A fitted model's guesses for possibly hypothetical materials (not calculations)

When cubic SiGe(110) covered by tetragonal AgAuF4(100) is calculated with ML-r2SCAN+rVV10 with HSE06 band edges, the valence band offset of the film with respect to the substrate is -1.48 eV.
When orthorhombic BaTiO3(010) covered by rhombohedral LaAlO3(0001) is calculated with ML-r2SCAN+rVV10 with HSE06 band edges, the valence band offset of the film with respect to the substrate is -0.25 eV.
We ran ML-r2SCAN+rVV10 with HSE06 band edges on tetragonal CuInSe2(110) covered by cubic Na3OCl(100) and found that its valence band offset of the film with respect to the substrate is -1.53 eV.
We ran ML-r2SCAN+rVV10 with HSE06 band edges on R-3c Cr2O3(01-12) on P4mm PbTiO3(100) and found that its valence band offset of the film with respect to the substrate is -0.14 eV.